Output of a DFT surrogate for possibly hypothetical materials (not first-principles results).

compound & space group & system & functional & remark & result \\
\hline
film of Fm-3m CdF2(110) on I-42d CuInSe2(101) & - & - & ML-r2SCAN+rVV10 with HSE06 band edges & - & VBM of CdF2 relative to CuInSe2 -4.10 eV \\
Cu9Ca3Ge & P6_3/m, #176 & - & ML-r2SCAN & - & bulk modulus 81 GPa \\
Cu2MgSnSe2S2 & Fmm2, #42 & Se-site Ta & ML-DD-RSH-CAM & further charges may be stable & ε(0/-) − Ev 1.57 eV \\
1T-TaS2/1L-MoSi2N4 contact & - & - & ML-r2SCAN+rVV10 & - & rigid work of separation 0.31 J/m² \\